Estimated by a model fitted to DFT

1. TiAl(001) [P4/mmm] with a V8N(100) [P4_2/mnm] overlayer: surrogate r²SCAN+rVV10 work per unit area to separate the interface into two free surfaces 4.9 J/m^2